A fitted model's guesses (not simulated directly).

We ran ML-r²SCAN+rVV10 on the baddeleyite-structured ZrO2(−111)/Pt3Sn(111) interface (remark: this method failed a lab check) and found that its work of separation is 1.0 J/m2.
We ran ML-r2SCAN on LuCrB4 (space group Pbam, orthorhombic) and found that its predicted bandgap energy is 0.0 eV.
When Ti2Ga3Ir3 (space group P-6m2) is calculated with ML-r2SCAN, the predicted bandgap energy is 0.0 eV.
When palmierite-type Ba3P2O8(0001) covered by cubic YZn(100) is calculated with ML-r²SCAN+rVV10 (remark: this method failed a lab check), the work of separation is 0.6 J/m2.
When SrZrO3/SrSnO3 on Ba0.5Pb0.5TiO3(001) is calculated with an ML model of a dielectric-dependent hybrid + spin-orbit coupling (remark: this method failed a lab check), the barrier height for electrons going from SrZrO3 to SrSnO3 is -1.7 eV.
We ran ML-r²SCAN+rVV10 on Si0.67Al0.2Ca0.13O1.77 glass (remark: a learned potential made the glass) and found that its energy of formation is -3.1 eV atom⁻¹.
When HfC2O4·2H2O (space group P21/c, monoclinic) is calculated with ML-HSE06, the predicted bandgap energy is 5.3 eV.
We ran ML-r2SCAN on an isolated Fe impurity in Cu and found that its solution enthalpy referenced to the pure solute element is 0.7 eV.